Predictions of a model fitted to DFT for real and hypothetical materials (not simulated directly):

We ran ML-DFT-r2SCAN on the (10-11) surface plane of Au3GeIn4 (space group R-3m, rhombohedral) and found that its work function is 4.27 eV.
When crystalline W3HfC4 on an a-HfO2 substrate is calculated with ML-DFT-r2SCAN (remark: a learned potential made the glass), the unrelaxed work of separation is 1.98 J/m².
When the TiSb2/6H-SiC(000-1) metal-semiconductor junction is calculated with ML-r2SCAN with HSE06 band edges (remark: this method failed a lab check), the electron barrier is 1.17 eV.
We ran ML-r2SCAN+rVV10 on a HfN(100) contact to 1L-PtTe2 and found that its unrelaxed work of separation is 1.59 J/m².
When SnSi2As3 (space group C2/m) is calculated with ML-r2SCAN+rVV10, the mean electron mass is 0.33 electron masses.
We ran ML-r2SCAN+rVV10 on I4/mmm Ba4Sb2O(001) on P4/mmm CuAu(110) (remark: this method failed a lab check) and found that its work of separation is 1.36 J/m².
When the HfRh/InP(100) metal-semiconductor junction is calculated with ML-r2SCAN with HSE06 band edges (remark: this method failed a lab check), the electron barrier is 0.27 eV.
We ran ML-DFT-r2SCAN on Nb3Au on amorphous Al2O3 (remark: a learned potential made the glass; this method failed a lab check) and found that its effective work function is 4.07 eV.